Estimates for ideal, clean interfaces

Task: estimate the ML-estimated r2SCAN+rVV10 result for monoclinic YNbO4(010) on a cubic BeSe(100) substrate.
Answer: W_sep 1.77 J m-2

Task: estimate the ML-estimated r2SCAN+rVV10 result for tetragonal Sr4P2O(001) on a cubic LiCl(100) substrate.
Answer: W_sep 0.46 J m-2

Q: What does ML-estimated r2SCAN+rVV10 give for Imm2 Cu2GeTe3(010) on Pm-3m TiTc(110)?
A: The W_sep is 2.25 J m-2.

Task: estimate the ML-estimated r2SCAN+rVV10 result for tetragonal MgF2(100) on a rhombohedral RbLuO2(0001) substrate.
Answer: W_sep 0.21 J m-2

Task: estimate the ML-estimated r2SCAN+rVV10 result for trigonal Ni2In3(0001) on a marcasite-type OsSb2(010) substrate (remark: this method failed a lab check: work of separation).
Answer: W_sep 1.65 J m-2

Task: estimate the ML-estimated r2SCAN+rVV10 result for rock-salt KF(100) on a rhombohedral LaAlO3(11-20) substrate.
Answer: W_sep 0.53 J m-2

Task: estimate the ML-estimated r2SCAN+rVV10 result for antiperovskite Ti3InN(111) on a rhombohedral RbDyO2(0001) substrate (remark: this method failed a lab check: work of separation).
Answer: W_sep 0.48 J m-2

Q: What does ML-estimated r2SCAN+rVV10 give for cubic LaRu2(111) on a tetragonal CoPt(001) substrate?
A: The W_sep is 3.37 J m-2.

Q: What does ML-estimated r2SCAN+rVV10 give for hexagonal NiSb(10-10) on a CsCl-type PrCd(100) substrate?
A: The W_sep is 2.51 J m-2.

Q: What does ML-estimated r2SCAN+rVV10 give for P63/mmc Co(10-11) on Fm-3m Al(110)?
A: The W_sep is 3.52 J m-2.

Task: estimate the ML-estimated r2SCAN+rVV10 result for fcc Pt(100) on a tetragonal Mo2B(101) substrate.
Answer: W_sep 5.66 J m-2

Q: What does ML-estimated r2SCAN+rVV10 give for Fd-3m HfW2(100) on Pm-3n Nb3Te(100)?
A: The W_sep is 5.6 J m-2.

Task: estimate the ML-estimated r2SCAN+rVV10 result for P-3m1 BaMg2Bi2(0001) on I-42d MgGeAs2(110).
Answer: W_sep 0.72 J m-2

Task: estimate the ML-estimated r2SCAN+rVV10 result for Fm-3m Yb(100) on Im-3m W(111).
Answer: W_sep 2.75 J m-2

Task: estimate the ML-estimated r2SCAN+rVV10 result for C15 HfMo2(110) on a cubic ZrB12(110) substrate.
Answer: W_sep 6.32 J m-2

Q: What does ML-estimated r2SCAN+rVV10 give for hexagonal MnTe(10-12) on an orthorhombic PbBr2(001) substrate?
A: The W_sep is 0.43 J m-2.